Calculated results with some random noise added

Task: estimate the approximate HSE06 result for the complex formed by N incorporated on the O sublattice and Y incorporated on the Zr sublattice (NO–YZr) in ordered Hf$_{0.5}$Zr$_{0.5}$O$_2$ (space group Pc) (ordered alloy structure).
Answer: complex binding energy for N$_\text{O}^{3+}$ + Y$_\text{Zr}^{1-}$ ⇌ (N$_\text{O}$-Y$_\text{Zr}$)$^{2+}$ (positive = bound) 0.93 eV